Co(0001) on top of GaN(10−10)
functional: ML-r2SCAN+rVV10
remark: this method failed a lab check
ideal work of separation (W_sep): 2.28 J m-2

Au(001) on top of MgAl2O4(001)
functional: ML-r2SCAN+rVV10
remark: this method failed a lab check
ideal work of separation (W_sep): 0.72 J m-2

Bi(0001) on top of RuO2(110)
functional: ML-r2SCAN+rVV10
remark: this method failed a lab check
ideal work of separation (W_sep): 1.13 J m-2

Bi(0001) on top of Nb2C(01−12)
functional: ML-r2SCAN+rVV10
remark: this method failed a lab check
ideal work of separation (W_sep): 2.05 J m-2